Estimates for ideal, clean interfaces

Compound	Functional	Remark	W_sep [J m⁻²]
BaZnOS(011) grown on Ag2BaSnSe4(001)	ML-estimated r²SCAN+rVV10	-	0.6
ThN(100) grown on CdSnP2(100)	ML-estimated r²SCAN+rVV10	this method failed a lab check: work of separation	1.4
rhombohedral GeTe(11-20) grown on DyCl3(001)	ML-estimated r²SCAN+rVV10	-	0.2
MoGe2(001) grown on hexagonal NbN(10-10)	ML-estimated r²SCAN+rVV10	-	2.5
Fe(110) in contact with Ta-terminated ε-TaN-type TaN(0001)	ML-estimated r²SCAN+rVV10	this method has passed no lab check, and failed one on pairs that react	5.6
AgScO2(0001) grown on Tm2O2S(0001)	ML-estimated r²SCAN+rVV10	-	1
Cr(110) in contact with PtSi(111)	ML-estimated r²SCAN+rVV10	this method has passed no lab check, and failed one on pairs that react	3.4
TiSe(10-10) grown on HgCdO2(11-1)	ML-estimated r²SCAN+rVV10	this method failed a lab check: work of separation	2.6